Surrogate-model predictions

{"compound": "film of ScGe2(021) on HfRu(110)", "method": "surrogate r²SCAN+rVV10", "work of separation [J/m²]": 3.17}
{"compound": "film of BP(111)B on AlInN2(010) [wurtzite (10-10)]", "method": "surrogate r²SCAN+rVV10", "work of separation [J/m²]": 2.91}
{"compound": "film of Co2Si(001) on Rh(110)", "method": "surrogate r²SCAN+rVV10", "work of separation [J/m²]": 5.33}
{"compound": "film of CoGa3(100) on GdSb(100)", "method": "surrogate r²SCAN+rVV10", "work of separation [J/m²]": 1.59}
{"compound": "film of PtCoO2(0001) on Pd2Ge(10-10)", "method": "surrogate r²SCAN+rVV10", "work of separation [J/m²]": 4.56}
{"compound": "Li(110) deposited on WC-ended W2C(110)", "method": "surrogate r²SCAN+rVV10", "remark": "this method has passed no lab check, and failed one on pairs that react", "work of separation [J/m²]": 2.72}
{"compound": "film of Ni3Sn4(100) on CaO2(001)", "method": "surrogate r²SCAN+rVV10", "remark": "this method failed a lab check: work of separation", "work of separation [J/m²]": 2.11}
{"compound": "I41md NbAs(101) on Pmn21 WTe2(001)", "method": "surrogate r²SCAN+rVV10", "work of separation [J/m²]": 0.84}
{"compound": "film of ScSe(100) on Pd2B(010)", "method": "surrogate r²SCAN+rVV10", "work of separation [J/m²]": 1.91}
{"compound": "film of Ti3AlC(100) on Cr2AlC(0001)", "method": "surrogate r²SCAN+rVV10", "work of separation [J/m²]": 4.81}
{"compound": "film of InBi(001) on PdTe2(0001)", "method": "surrogate r²SCAN+rVV10", "work of separation [J/m²]": 0.47}
{"compound": "Pcca BiGaO3(010) on R-3 ZnSnF6(01-12)", "method": "surrogate r²SCAN+rVV10", "work of separation [J/m²]": 0.31}
{"compound": "film of NdS(100) on PbF2(110)", "method": "surrogate r²SCAN+rVV10", "remark": "this method failed a lab check: work of separation", "work of separation [J/m²]": 1.16}
{"compound": "Ca(001) deposited on NbSi2(0001)", "method": "surrogate r²SCAN+rVV10", "remark": "this method has passed no lab check, and failed one on pairs that react", "work of separation [J/m²]": 1.93}
{"compound": "film of CoGa(110) on LaRu2(100)", "method": "surrogate r²SCAN+rVV10", "work of separation [J/m²]": 3.06}
{"compound": "film of Zr3AlN(021) on Au(100)", "method": "surrogate r²SCAN+rVV10", "work of separation [J/m²]": 3.88}
{"compound": "Sr(111) on HfGeO4(112) (scheelite structure)", "method": "surrogate r²SCAN+rVV10", "remark": "this method failed a lab check: a work of adhesion's change between two substrates", "work of separation [J/m²]": 2.47}
{"compound": "Fm-3m HfO2(111) on C2/m MgV2O6(10-1)", "method": "surrogate r²SCAN+rVV10", "work of separation [J/m²]": 0.76}
{"compound": "Pm-3m ErMg(110) on P42/mnm TaO2(110)", "method": "surrogate r²SCAN+rVV10", "work of separation [J/m²]": 2.83}
{"compound": "F-43m TiCoSb(100) on I-42m Cu2CdSnS4(001)", "method": "surrogate r²SCAN+rVV10", "work of separation [J/m²]": 2.01}
{"compound": "film of Zr3AlN(001) on Y4C5(010)", "method": "surrogate r²SCAN+rVV10", "work of separation [J/m²]": 3.14}
{"compound": "P-3m1 SrMg2N2(0001) on I-42m Cu2CdGeTe4(001)", "method": "surrogate r²SCAN+rVV10", "work of separation [J/m²]": 0.87}
{"compound": "film of VP(10-10) on ZrS2(0001)", "method": "surrogate r²SCAN+rVV10", "remark": "this method failed a lab check: work of separation", "work of separation [J/m²]": 0.54}
{"compound": "Sr(111) deposited on HfSi(111)", "method": "surrogate r²SCAN+rVV10", "remark": "this method has passed no lab check, and failed one on pairs that react", "work of separation [J/m²]": 1.62}